Estimates for ideal, clean interfaces

Within ML-estimated r2SCAN+rVV10, the tetragonal Ta5Si3(110)/trigonal MgBe2N2(0001) interface (remark: this method failed a lab check: work of separation) is found to have an ideal work of separation of 2.37 J/m^2.
the Ni(111)–rock salt-type CaO(001) interface was studied in ML-estimated r2SCAN+rVV10 (remark: this method failed a lab check: a work of adhesion's change between two substrates), where its ideal work of separation equals 1.07 J/m^2.
Within ML-estimated r2SCAN+rVV10, the tetragonal K2UO4(001)/cubic TbN(100) interface is found to have an ideal work of separation of 0.6 J/m^2.
Pm-3m TiRe(110) on P63/mmc MoTe2(0001) was studied in ML-estimated r2SCAN+rVV10 (remark: this method failed a lab check: work of separation), where its ideal work of separation equals 2 J/m^2.
Within ML-estimated r2SCAN+rVV10, the Ru(0001)–SiO2(110) (rutile type) interface (remark: this method failed a lab check: a work of adhesion's change between two substrates) is found to have an ideal work of separation of 1.18 J/m^2.
the Sr(111)–rock salt-type LiF(110) interface was studied in ML-estimated r2SCAN+rVV10 (remark: this method failed a lab check: a work of adhesion's change between two substrates), where its ideal work of separation equals 0.52 J/m^2.
Within ML-estimated r2SCAN+rVV10, the cubic YbPd(110)/hexagonal ThIr5(11-21) interface is found to have an ideal work of separation of 3.05 J/m^2.
Within ML-estimated r2SCAN+rVV10, the cubic NbO(100)/cubic PdSb2(100) interface is found to have an ideal work of separation of 2.12 J/m^2.
Within ML-estimated r2SCAN+rVV10, the trigonal Ta2N(0001)/rhombohedral TlBiTe2(0001) interface (remark: this method failed a lab check: work of separation) is found to have an ideal work of separation of 1.73 J/m^2.
Within ML-estimated r2SCAN+rVV10, the Ca(001)–monazite-type LaPO4(010) interface (remark: this method failed a lab check: a work of adhesion's change between two substrates) is found to have an ideal work of separation of 0.74 J/m^2.
Within ML-estimated r2SCAN+rVV10, the Y(0001)–rock salt-type KBr(110) interface (remark: this method failed a lab check: a work of adhesion's change between two substrates) is found to have an ideal work of separation of 0.59 J/m^2.
the monoclinic TaS3(10-1)/tetragonal ZrH2(101) interface was studied in ML-estimated r2SCAN+rVV10, where its ideal work of separation equals 1.06 J/m^2.
the orthorhombic TiSi(001)/tetragonal CoPt(100) interface was studied in ML-estimated r2SCAN+rVV10, where its ideal work of separation equals 3.98 J/m^2.
the tetragonal MoO2(001)/HfO2(100) [Pca2_1] interface was studied in ML-estimated r2SCAN+rVV10 (remark: this method failed a lab check: work of separation), where its ideal work of separation equals 3.31 J/m^2.
Within ML-estimated r2SCAN+rVV10, Re(0001) on BaF2(110) (fluorite structure) (remark: this method failed a lab check: a work of adhesion's change between two substrates) is found to have an ideal work of separation of 0.45 J/m^2.
the cubic Ta(100)/hexagonal BaAg5(11-21) interface was studied in ML-estimated r2SCAN+rVV10, where its ideal work of separation equals 2.46 J/m^2.
Within ML-estimated r2SCAN+rVV10, the cubic TmN(100)/hexagonal CaIn2P2(0001) interface is found to have an ideal work of separation of 1.34 J/m^2.
Within ML-estimated r2SCAN+rVV10, P63/mmc Ti2GaN(0001) on P-3m1 Ta2C(0001) is found to have an ideal work of separation of 5.82 J/m^2.
the hexagonal YCu5(11-21)/hexagonal Co(10-10) interface was studied in ML-estimated r2SCAN+rVV10, where its ideal work of separation equals 3.3 J/m^2.
the orthorhombic NiSi(001)/tetragonal Sn(100) interface was studied in ML-estimated r2SCAN+rVV10, where its ideal work of separation equals 1.84 J/m^2.
Within ML-estimated r2SCAN+rVV10, Pm-3m ScPt(111) on P6422 TaSi2(0001) is found to have an ideal work of separation of 3.6 J/m^2.
Within ML-estimated r2SCAN+rVV10, the cubic K2O(110)/monoclinic BaBiO3(010) interface is found to have an ideal work of separation of 0.69 J/m^2.
Within ML-estimated r2SCAN+rVV10, the tetragonal TaO2(100)/tetragonal SrAu2O4(110) interface (remark: this method failed a lab check: work of separation) is found to have an ideal work of separation of 3.03 J/m^2.
P-6m2 TaN(11-20) on Pm-3m FeNi3(111) was studied in ML-estimated r2SCAN+rVV10, where its ideal work of separation equals 3.7 J/m^2.